Predictions of a model fitted to DFT for possibly hypothetical materials (not simulated directly).

With ML-r2SCAN, we obtain for the (11-3) surface of Sm2Ir2Sn in C2/c a work function φ of 3.62 eV.
Calculations on trigonal In₄Co₂O₉ in P3̄c1 (temperature: 300) with ML-r2SCAN yield a lattice contribution to the thermal conductivity at 300 K (directional average, single isotope per element, r2SCAN + BTE) of 10.8 W m⁻¹ K⁻¹.
Calculations on Rh(100) [Fm3̄m] on top of SiC(110) [F4̄3m] with ML-r2SCAN+rVV10 with HSE06 band edges (remark: this method failed a lab check) yield a Schottky barrier height for electrons of 0.83 eV.
Calculations on a-Ge₃₃Si₁₃Te₁₈Se₃₆ with ML-r2SCAN+D3 (remark: a learned potential made the glass) yield a predicted Eg excluding tail states of 1.41 eV.
Calculations on Al incorporated on the Si sublattice (Al_Si) in full-Heusler TiFe₂Si with ML-r2SCAN with HSE06 band edges (remark: further charges may be stable) yield a transition level ε(0/1-) measured from the VBM of 0.03 eV.
With ML-HSE06, we obtain for a-Ge₄₃Sb₁₂Te₂₆Se₁₉ (remark: a learned potential made the glass) a predicted Eg excluding tail states of 1.35 eV.
With ML-HSE06, we obtain for triclinic BiGdO₂Te in P1̄ a predicted bandgap of 1.51 eV.
With ML-r2SCAN, we obtain for monoclinic V₂Ba₂Te₂O₁₁ in P2₁/m an optical permittivity ε_opt of 3.82.
With ML-r2SCAN+rVV10 with HSE06 band edges, we obtain for monolayer arsenene on Au(111) (remark: this method failed a lab check) a Schottky barrier height for electrons of 0.71 eV.
Calculations on the (101) surface of Li2MnHfO4 in I-4m2 (from the bulk band edges) with ML-r2SCAN+U yield a VBM depth below vacuum of 3.83 eV.
With ML-r2SCAN, we obtain for tetragonal Ni₄DyAs₂ in P4₂/mnm an electrical resistivity at 300 K of 38.4 μΩ·cm.
With ML-r2SCAN+rVV10, we obtain for 2L-SrI₂ (remark: this method failed a lab check) an interfacial work of separation of 0.180 J/m^2.
With an ML model of the study of adsorption in HSE06 (starting from r2SCAN's structures), we obtain for the (001) monoclinic RuBa₂Si surface in P2₁/m a H adsorption energy (HSE06) of -0.60 eV.
With ML-r2SCAN+U, we obtain for LaFeCuMnO6 in P1 (remark: without LO-TO splitting) a maximum zone-center phonon frequency (no LO-TO splitting) of 673 cm^-1.
Calculations on UCo5Tc2NiPd in P31m with ML-r2SCAN yield a bulk modulus K of 197 GPa.
Calculations on tetragonal PdReIn₈Ta₂Mg in P4̄2m with ML-r2SCAN yield an E_form of -0.02 eV per atom.
With ML-DD-r2SCANH with spin-orbit coupling, we obtain for tetragonal Lu₂Si₂O₇ in P4₁2₁2 a predicted bandgap of 8.53 eV.
With ML-r2SCAN, we obtain for rhombohedral CaHf₄As₆O₂₄ in R3̄ an effective mass of electrons of 0.60 mₑ.
Calculations on the (011) surface of C10H8N2O6V2Zn in P-1 with ML-r2SCAN+rVV10 yield a VBM depth below vacuum of 6.57 eV.
With ML-HSE06, we obtain for the (111) surface of MgO in Fm-3m (from the bulk band edges) a VBM depth below vacuum of 5.25 eV.
Calculations on Hg in Au at 550 K with ML-r2SCAN yield a Gibbs free energy of grain boundary segregation of -0.27 eV.
With ML-r2SCAN, we obtain for hexagonal NiMgHo in P6̄2m a plasma energy of 3.56 eV.
Calculations on the Fe(110) [Im3̄m]/Nb₂GaC(0001) [P6₃/mmc] interface, lattice match 2 with ML-r2SCAN+rVV10 (remark: this method failed a lab check) yield a separation work of 5.17 J/m^2.
Calculations on a-Zr₇₅Ti₁₇N₈ with ML-r2SCAN (remark: a learned potential made the glass; the modulus is about 15% above a fully relaxed glass's) yield an elastic modulus of 79 GPa.